At the ML model of the study of adsorption in HSE06+D4 (starting from r²SCAN's structures) level, the tetragonal Ni₅Ta₃Zr₃O₁₄ (001) surface (space group I-4m2) shows an adsorption energy of Cl by HSE06+D4 of -1.8 eV.
At the ML model of the study of adsorption in HSE06 (starting from r²SCAN's structures) level, the hexagonal Cu₃GdGe₂ (0001) surface (space group P6/mmm) shows an adsorption energy of H by HSE06 of -0.6 eV.